Estimated by a model fitted to DFT

Compound, Space group, Case, Functional, Remark, Result
rutile TiO2, P42/mnm, Ag on Ti's site next to As on O's site, ML-estimated DFT-HSE06, shallow levels aren't counted, (4+/2+) defect level above the top of the valence band 1.22 eV
hexagonal BN, -, Mn in an interstitial position adjacent to a Li atom occupying a B lattice site, ML-estimated DFT-HSE06, shallow levels aren't counted, (0/−) defect level above the top of the valence band 2.81 eV